Surrogate-model predictions

Q: What does estimated r2SCAN+rVV10 give for R-3m Pt3Te4(0001) on P21 Te2O5(100) (remark: this method failed a lab check: work of separation)?
A: The work of separation is 0.68 J/m².

Q: What does estimated r2SCAN+rVV10 give for Pnma Ni2Si(100) on Pmc21 AlGaN2(010) [wurtzite (10-10)] (remark: this method failed a lab check: work of separation)?
A: The work of separation is 2.66 J/m².

Task: estimate the estimated r2SCAN+rVV10 result for Y3Ge5(001) deposited on silver phosphate (110) (remark: this method failed a lab check: work of separation).
Answer: work of separation 1.56 J/m²

Task: estimate the estimated r2SCAN+rVV10 result for ScAl3N4(010) [wurtzite (11-20)] deposited on CaNb2O4(010).
Answer: work of separation 1.46 J/m²

Task: estimate the estimated r2SCAN+rVV10 result for CuAl(001) deposited on aluminum arsenide (100) (remark: this method failed a lab check: work of separation).
Answer: work of separation 1.8 J/m²

Q: What does estimated r2SCAN+rVV10 give for rhodium silicide (111) deposited on yttrium hexaboride (111)?
A: The work of separation is 2.68 J/m².

Q: What does estimated r2SCAN+rVV10 give for LaRh(010) deposited on strontium hafnate (101) (remark: this method failed a lab check: work of separation)?
A: The work of separation is 2.33 J/m².

Task: estimate the estimated r2SCAN+rVV10 result for Cu6Sn5(001) deposited on ErMg(110).
Answer: work of separation 2.59 J/m²

Task: estimate the estimated r2SCAN+rVV10 result for Fm-3m Co(100) on R-3m Ba3Nb2O8(01-12) (remark: this method failed a lab check: work of separation).
Answer: work of separation 0.7 J/m²

Q: What does estimated r2SCAN+rVV10 give for tantalum dioxide (110) deposited on vanadium phosphide (10-10)?
A: The work of separation is 1.29 J/m².

Q: What does estimated r2SCAN+rVV10 give for iron(100) deposited on hafnium diboride (10-11)?
A: The work of separation is 4.26 J/m².

Task: estimate the estimated r2SCAN+rVV10 result for C2/m AlNbO4(20-1) on F-43m BP(110).
Answer: work of separation 0.56 J/m²

Task: estimate the estimated r2SCAN+rVV10 result for molybdenum diselenide (0001) deposited on zinc aluminate (100).
Answer: work of separation 0.4 J/m²

Q: What does estimated r2SCAN+rVV10 give for ZrPtGe(100) deposited on SrTl(110)?
A: The work of separation is 2 J/m².

Task: estimate the estimated r2SCAN+rVV10 result for SnF3(110) deposited on magnesium stannide (110).
Answer: work of separation 1.84 J/m²

Q: What does estimated r2SCAN+rVV10 give for YbIn(110) deposited on niobium arsenide (103)?
A: The work of separation is 1.87 J/m².